At the ML-r²SCAN and HSE06 level, Cu2ScGaS4 (space group I-4) shows an electronic permittivity of 6.34.

According to ML-hybrid DFT (HSE06), UTe₁₅O₄₈ (space group R3̄) has an electronic permittivity of 4.23.

According to ML-DFT (r2SCAN), CaThCuTe4 (space group Pc) has an electronic permittivity by r2SCAN of 11.1.

According to ML-DFT (r2SCAN), ordered Rb₁.₅K₁.₅P (space group P3m1) has an electronic permittivity of 5.82.

At the ML-DFT (r2SCAN) level, Ag₂Be₂SnS₅ (space group R3) shows an electronic permittivity by r2SCAN of 6.38.

According to ML-hybrid DFT (HSE06), TcIBr₃ (space group Cc) has an electronic permittivity of 5.61.

According to ML-r²SCAN and HSE06, Ba₃O₂(O₂) (space group P6₃/mmc) has an electronic permittivity of 3.60.

At the ML-hybrid DFT (HSE06) level, Cl₂O₃ (dichlorine trioxide) (space group P2₁2₁2₁) shows an electronic permittivity of 2.98.

At the ML-DFT (r2SCAN) level, BaRa₃Mg₂Po₂O₁₂ (space group P1̄) shows an electronic permittivity of 4.80.

According to ML-HSE06, on the structure from r²SCAN+U, Fe₃ScV₄O₁₆ (space group P2/m) has an electronic permittivity of 4.61.

According to ML-r²SCAN and HSE06, Tl₈YBi₇O₁₆ (space group P2) has an electronic permittivity of 5.46.

According to ML-PBEsol+U, La₂CaIrO₆ (space group P2₁/c) has an electronic permittivity of 6.26.

At the ML-DFT (r2SCAN) level, CsBiZnSe3 (space group Cmcm) shows an electronic permittivity by r2SCAN of 7.79.

According to ML-hybrid DFT (HSE06), K₂Al₂Sb₂O₉ (space group P3̄c1) has an electronic permittivity of 2.83.

According to ML-hybrid DFT (HSE06), Ag₃In(IO₃)₆ (space group P1̄) has an electronic permittivity of 3.97.

At the ML-hybrid DFT (HSE06) level, FeV2O6 (space group P-1) shows an electronic permittivity of 5.36.

According to ML-hybrid DFT (HSE06), Hf₃Ga₂Ag₉RhO₁₅ (space group R3̄) has an electronic permittivity of 5.17.

At the ML-DFT (r2SCAN) level, KZnF₃ (potassium zinc fluoride) (space group Pnma) shows an electronic permittivity of 2.26.

According to ML-DFT (r2SCAN), Mg₃HfO₅ (space group Cmcm) has an electronic permittivity of 3.51.

At the ML-DFT (r2SCAN) level, C₁₁H₁₄O₈ (space group P2₁) shows an electronic permittivity of 2.46.

According to ML-hybrid DFT (HSE06), NdTbFeAlO₆ (space group P2₁) has an electronic permittivity of 4.44.

At the ML-hybrid DFT (HSE06) level, Sr6CaPd(BSe3)6 (space group P-1) shows an electronic permittivity of 6.43.

At the ML-DFT (r2SCAN) level, PbZnO2 (space group P-3m1) shows an electronic permittivity of 4.93.

At the ML-r²SCAN+U and HSE06 level, CoAl₂S₄ (space group I4₁/amd) shows an electronic permittivity of 5.84.

At the ML-hybrid DFT (HSE06) level, LiMg₂RuH₇ (space group P6₃/mmc) shows an electronic permittivity of 3.91.

According to ML-hybrid DFT (HSE06), Ni₂B₂TeO₇ (space group Pm) has an electronic permittivity of 3.80.

According to ML-HSE06, on the structure from r²SCANh, Ca₂Si₂Sb₃Zn (space group C2) has an electronic permittivity in HSE06 of 12.7.

At the ML-hybrid DFT (HSE06) level, In₃CrF₆ (space group P4/mnc) shows an electronic permittivity of 4.03.

According to ML-hybrid DFT (HSE06), VSiO3 (space group C2/c) has an electronic permittivity of 3.38.

According to ML-hybrid DFT (HSE06), Ag2GaAlSe4 (space group I-4) has an electronic permittivity of 6.36.

According to ML-r²SCAN and r²SCAN+rVV10, HgAl₄As₄S (space group R3m) has an electronic permittivity of 8.4.

According to ML-DFT (r2SCAN), LaAl₃N₄ (space group P3₁21) has an electronic permittivity of 5.52.